Estimates, from a fitted model

Li5N3O10 exhibits an ML-estimated thermal conductivity of 3.14 W/(m K).
BaGeS3 exhibits an ML-estimated thermal conductivity of 0.85 W/(m K).
RbBa3I7 exhibits an ML-estimated thermal conductivity of 1.72 W/(m K).
Dy3Al5O12 exhibits an ML-estimated thermal conductivity of 11.0 W/(m K).
MgCd3Ga2P6Se16 exhibits an ML-estimated thermal conductivity of 0.378 W/(m K).